Estimates from a network trained on simulations for materials that may not exist:

Co5NiZnO12 (P1, no. 1); ML-r²SCAN+U+rVV10; hole effective mass 5 m_e